# Surrogate-model predictions for materials that may not exist

Calculations on the (100) surface of TaNb2Ge (Cmcm) with ML-DFT-r2SCAN yield a work function of 3.99 eV. With ML-DFT-r2SCAN, we obtain for bismuth tantalate(101) (I41/a) an ionization energy of 5.98 eV.